Surrogate-model predictions

crystal	method	remark	W$_{sep}$ [J/m^2]
Ti$_2$N(111) [P4$_2$/mnm] deposited on InSe(0001) [P$\bar{6}$m2]	ML-r2SCAN+rVV10	this method failed a lab check: work of separation	2.1
Fm-3m Au(110) on P42/mnm CoGa3(100)	ML-r2SCAN+rVV10	-	2.5
Ag(110) [Fm$\bar{3}$m] deposited on V$_2$AlC(0001) [P6$_3$/mmc]	ML-r2SCAN+rVV10	-	2.8
Hf$_2$Si(001) [I4/mcm] deposited on Mo$_3$Al$_2$C(100) [P4$_1$32]	ML-r2SCAN+rVV10	-	5.2
SrNbO$_3$(100) [Pnma] deposited on Si(100) [Fd$\bar{3}$m]	ML-r2SCAN+rVV10	this method failed a lab check: work of separation	2.6
Hf$_3$AlN(001) [Cmcm] deposited on HfB$_2$(0001) [P6/mmm]	ML-r2SCAN+rVV10	-	6.7
CoGa(110) [Pm$\bar{3}$m] deposited on TiSe$_2$(0001) [P$\bar{3}$m1]	ML-r2SCAN+rVV10	-	0.7
IrO$_2$(110) [P4$_2$/mnm] deposited on La$_2$GeI$_2$(0001) [R$\bar{3}$m]	ML-r2SCAN+rVV10	this method failed a lab check: work of separation	0.4